At the ML-r2SCAN with HSE06 band edges level, a strontium substitutional on silver (Sr(Ag)) in AgTaO3 [R-3c] (remark: further charges may be stable) shows a (+/0) thermodynamic transition level above the valence band edge of 3.4 eV.

According to ML-r2SCAN with HSE06 band edges, a strontium substitutional on potassium (Sr(K)) in KBH4 [P4_2/nmc] (remark: further charges may be stable) has a (+/0) thermodynamic transition level above the valence band edge of 6.5 eV.

At the ML-HSE level, a platinum substitutional on aluminum (Pt(Al)) in monoclinic SrAl2O4 (remark: further charges may be stable) shows a (+/0) thermodynamic transition level above the valence band edge of 2.5 eV.

At the ML-DD-RSH-CAM level, a sulfur monovacancy (V(S)) in P-Cu2WS4 (remark: further charges may be stable) shows a (+/0) thermodynamic transition level above the valence band edge of 0.6 eV.

According to ML-r2SCAN with HSE06 band edges, a dysprosium-for-copper substitution in CuYO2 [P63/mmc, #194] (remark: further charges may be stable; 4f levels left out) has a (+/0) thermodynamic transition level above the valence band edge of 2.6 eV.

At the ML-DD-RSH-CAM level, an antimony substitutional on tin (Sb(Sn)) in SrSnO3 [Pnma] (remark: further charges may be stable) shows a (+/0) thermodynamic transition level above the valence band edge of 4.9 eV.

According to ML-HSE, an indium substitutional on antimony (In(Sb)) in Mg3Tl2Sb2F18 [P2_1/m] (remark: further charges may be stable) has a (+/0) thermodynamic transition level above the valence band edge of 1.0 eV.

According to ML-HSE, Ga on Si's site in NaSi [C2/c] (remark: further charges may be stable) has a (+/0) thermodynamic transition level above the valence band edge of 0.3 eV.

At the ML-DD-RSH-CAM level, a Tb dopant on an In site in InSb [F-43m] (remark: further charges may be stable; 4f levels left out) shows a (+/0) thermodynamic transition level above the valence band edge of 0.0 eV.

At the ML-r2SCAN with HSE06 band edges level, a hydrogen interstitial defect (H(i)) in Ba2SrWO6 [R-3] (remark: further charges may be stable) shows a (+/0) thermodynamic transition level above the valence band edge of 3.8 eV.

According to ML-DD-RSH-CAM, As on S's site in GeS2 [C2] (remark: further charges may be stable) has a (+/0) thermodynamic transition level above the valence band edge of 1.4 eV.

At the ML-r2SCAN with HSE06 band edges level, a tin interstitial (Sn(i)) in SnTaO4 [P-4m2] (remark: further charges may be stable) shows a (+/0) thermodynamic transition level above the valence band edge of 2.1 eV.

According to ML-HSE, a nitrogen substitutional on selenium (N(Se)) in Mg3TeSe2 [Cc] (remark: further charges may be stable) has a (+/0) thermodynamic transition level above the valence band edge of 0.3 eV.

According to ML-r2SCAN+rVV10 with HSE06 band edges, F on Se's site in Nd10Se19 [P42/n] (remark: further charges may be stable; 4f levels left out) has a (+/0) thermodynamic transition level above the valence band edge of 0.9 eV.

At the ML-HSE level, a sulfur substitutional on phosphorus (S(P)) in IrP3 [Im-3] (remark: further charges may be stable) shows a (+/0) thermodynamic transition level above the valence band edge of 0.1 eV.

At the ML-r2SCAN with HSE06 band edges level, N on C's site in Al2CS [P-4m2] (remark: further charges may be stable) shows a (+/0) thermodynamic transition level above the valence band edge of 1.1 eV.